formula & symmetry & method & result \\
\hline
Al10Zn5Ge5As12P8 & P-42m & ML-r2SCAN & κL (avg., isotopically pure, 300 K, r2SCAN-BTE) 25.7 W/(m K) \\
Ba2Al4Ga2Pd2Au & P2/m & ML-r2SCAN & plasma energy ħω_p 4.12 eV \\